non-crystalline Hf15Te39S46 by ML-r2SCAN meta-GGA (remark: a learned potential made the glass) → total dielectric constant (electronic + ionic) 22
non-crystalline 40TeO2·34SiO2·26HfO2 by ML-r2SCAN meta-GGA (remark: a learned potential made the glass) → total dielectric constant (electronic + ionic) 11
non-crystalline Si0.9Ca0.06B0.04O1.698N0.148 by ML-r2SCAN meta-GGA (remark: a learned potential made the glass) → total dielectric constant (electronic + ionic) 4.7
amorphous Si49Hf36Te15 oxide by ML-r2SCAN meta-GGA (remark: a learned potential made the glass) → total dielectric constant (electronic + ionic) 9
non-crystalline 64ZnO-36HfO2 (mol%) by ML-r2SCAN meta-GGA (remark: a learned potential made the glass) → total dielectric constant (electronic + ionic) 16
amorphous Si64Al36 oxynitride with 50% N by ML-r2SCAN meta-GGA (remark: a learned potential made the glass) → total dielectric constant (electronic + ionic) 8
non-crystalline Co81H19 (mass density 2.074 g cm⁻³) by ML-r2SCAN meta-GGA (remark: a learned potential made the glass) → total dielectric constant (electronic + ionic) 14
amorphous Si74Y21Sr5 oxynitride with 60% N by ML-r2SCAN meta-GGA (remark: a learned potential made the glass) → total dielectric constant (electronic + ionic) 11
amorphous Ta65Al20Y15 oxide by ML-r2SCAN meta-GGA (remark: a learned potential made the glass) → total dielectric constant (electronic + ionic) 16
non-crystalline In34Li12Se54 by ML-r2SCAN meta-GGA (remark: a learned potential made the glass) → total dielectric constant (electronic + ionic) 16
non-crystalline Si12Sb22Te66 by ML-r2SCAN meta-GGA (remark: a learned potential made the glass) → total dielectric constant (electronic + ionic) 27
non-crystalline 67.3In2O3·19.6Ga2O3·13.1ZnO by ML-r2SCAN meta-GGA (remark: a learned potential made the glass) → total dielectric constant (electronic + ionic) 15